Estimates for ideal, clean interfaces

Compound & Method & Remark & Interfacial work of separation [J m⁻²] \\
\hline
Fd-3m Bi2Sn2O7(110) on F-43m GaP(110) & ML-predicted r²SCAN+rVV10 & - & 0.9 \\
Pm-3m NbIr3(100) on F-43m GaSb(100) & ML-predicted r²SCAN+rVV10 & this method failed a lab check: work of separation & 3.4 \\
hexagonal LaZn$_{5}$(10-10)/orthorhombic Cu$_{3}$Ge(100) interface & ML-predicted r²SCAN+rVV10 & - & 2.3 \\
Fm-3m CoSi2(110) on Cmcm TiSi2(021) & ML-predicted r²SCAN+rVV10 & - & 3 \\